Surrogate-model predictions

crystal, functional, remark, work of separation [J m⁻²]
Fe(110) on RhSi(001) (FeSi structure), ML-predicted r2SCAN+rVV10, "this method has passed no lab check, and failed one on pairs that react", 3.73
tetragonal SnF4 (001) grown on antiperovskite Na3OCl (100), ML-predicted r2SCAN+rVV10, -, 0.66
cubic NiAl (110) grown on hexagonal SrPd5 (10-10), ML-predicted r2SCAN+rVV10, -, 3.56
orthorhombic Ag3Sn (100) grown on orthorhombic CoB (001), ML-predicted r2SCAN+rVV10, -, 2.74
cubic TiRu (100) grown on cubic Nb3Sn (111), ML-predicted r2SCAN+rVV10, -, 4.38
tetragonal NbAs (101) grown on fcc Ni (111), ML-predicted r2SCAN+rVV10, -, 3.48
Fm-3m VH2(111) on I4/mmm Pa(101), ML-predicted r2SCAN+rVV10, -, 2.7
cubic LaCd (110) grown on tetragonal Zr5Te4 (100), ML-predicted r2SCAN+rVV10, -, 1.17
I41md NbAs(001) on Pa-3 ZnSe2(110), ML-predicted r2SCAN+rVV10, this method failed a lab check: work of separation, 2.89
C15 ScNi2 (110) grown on tetragonal TiAl (110), ML-predicted r2SCAN+rVV10, -, 3.9
cubic LuS (100) grown on trigonal CaMg2As2 (0001), ML-predicted r2SCAN+rVV10, this method failed a lab check: work of separation, 0.91
monoclinic HfO2 (111) grown on tetragonal SrS2 (001), ML-predicted r2SCAN+rVV10, -, 0.82